Neural-network predictions for materials that may not exist.

When Os/H-terminated diamond (111) is calculated with ML-r2SCAN meta-GGA, the interface energy per unit area is 2.56 J m⁻².

We ran ML-r2SCAN meta-GGA on ZrZn/ZnTe (110) and found that its interface energy per unit area is 0.51 J m⁻².

When Hf3Rh5/CdSe (000-1) is calculated with ML-r2SCAN meta-GGA, the interface energy per unit area is 0.66 J m⁻².

When Nb3Ga2 on InGaP2(001) is calculated with ML-r2SCAN meta-GGA, the interface energy per unit area is 0.31 J m⁻².

We ran ML-r2SCAN meta-GGA on La5Si3/AlN (10-10) and found that its interface energy per unit area is 1.39 J m⁻².

We ran ML-r2SCAN meta-GGA on Zr5Si3/AlGaAs2 (110) and found that its interface energy per unit area is 0.48 J m⁻².

When V3Ir/AlAs (001) is calculated with ML-r2SCAN meta-GGA, the interface energy per unit area is 1.46 J m⁻².

When Li/β-Ga2O3 (100) is calculated with ML-r2SCAN meta-GGA, the interface energy per unit area is -6.17 J m⁻².

When Ni3B/Si (111), with interfacial Ge is calculated with ML-r2SCAN meta-GGA, the interface energy per unit area is 0.07 J m⁻².

We ran ML-r2SCAN meta-GGA on Ni3Sb/Si (111) and found that its interface energy per unit area is -0.49 J m⁻².

We ran ML-r2SCAN meta-GGA on Ta2AlC/F-terminated diamond (110) and found that its interface energy per unit area is -3.00 J m⁻².

When Ti3Sb/ZnO (000-1) is calculated with ML-r2SCAN meta-GGA, the interface energy per unit area is -4.44 J m⁻².

When Pt2Si/β-Ga2O3 (001) is calculated with ML-r2SCAN meta-GGA, the interface energy per unit area is 1.01 J m⁻².

When ZrSi on CdSe(10-10) is calculated with ML-r2SCAN meta-GGA, the interface energy per unit area is 0.11 J m⁻².

We ran ML-r2SCAN meta-GGA on Cr3Ga on InAs(001) and found that its interface energy per unit area is 1.48 J m⁻².

We ran ML-r2SCAN meta-GGA on CuSe2/InGaAs2 (110) and found that its interface energy per unit area is 0.18 J m⁻².

When Mo3Si/AlGaSb2 (001) is calculated with ML-r2SCAN meta-GGA, the interface energy per unit area is 1.48 J m⁻².

When ScH2 on ZnTe(001) is calculated with ML-r2SCAN meta-GGA, the interface energy per unit area is 0.08 J m⁻².

When Y5Ge3/6H-SiC (000-1) is calculated with ML-r2SCAN meta-GGA, the interface energy per unit area is 1.59 J m⁻².

When YIr2/β-Ga2O3 (001) is calculated with ML-r2SCAN meta-GGA, the interface energy per unit area is -0.93 J m⁻².

When Lu/3C-SiC (110) is calculated with ML-r2SCAN meta-GGA, the interface energy per unit area is 0.65 J m⁻².

When W/β-Ga2O3 (100) is calculated with ML-r2SCAN meta-GGA, the interface energy per unit area is 1.11 J m⁻².

When ZrNi on c-BN(110) is calculated with ML-r2SCAN meta-GGA, the interface energy per unit area is 2.93 J m⁻².

We ran ML-r2SCAN meta-GGA on La4Rh3 on GaSb(110) and found that its interface energy per unit area is -0.91 J m⁻².

When RuAl/InAlAs2 (001) is calculated with ML-r2SCAN meta-GGA, the interface energy per unit area is 1.03 J m⁻².

We ran ML-r2SCAN meta-GGA on LaCu2/GaP (110) and found that its interface energy per unit area is -1.05 J m⁻².

When VPt3/Ga2AsP (001) is calculated with ML-r2SCAN meta-GGA, the interface energy per unit area is 0.50 J m⁻².

When Y5Ge3/AlGaN2 (10-10) is calculated with ML-r2SCAN meta-GGA, the interface energy per unit area is 0.12 J m⁻².

We ran ML-r2SCAN meta-GGA on Co2Si/GaN (10-10) and found that its interface energy per unit area is 2.20 J m⁻².

When SrVO3 on ZnSe(001) is calculated with ML-r2SCAN meta-GGA, the interface energy per unit area is -0.15 J m⁻².

We ran ML-r2SCAN meta-GGA on NbRh3/Ga2AsP (110) and found that its interface energy per unit area is 0.43 J m⁻².

We ran ML-r2SCAN meta-GGA on Ir2P/InAlAs2 (001) and found that its interface energy per unit area is 0.82 J m⁻².